Estimates for ideal, clean interfaces

Formula, Functional, Remark, Work of separation [J m-2]
V(110) on a Si-terminated La2SiO5(010) substrate, ML-r2SCAN+rVV10, this method failed a lab check: a work of adhesion's change between two substrates, 1.62
film of TeO3(0001) [R-3c] on ZnGeO3(0001) [R-3], ML-r2SCAN+rVV10, -, 1.96
film of Nb3B4(001) [Immm] on TaO2(110) [P4_2/mnm], ML-r2SCAN+rVV10, -, 2.55
film of TaN(10-10) [P-62m] on B6P(0001) [R-3m], ML-r2SCAN+rVV10, this method failed a lab check: work of separation, 5.15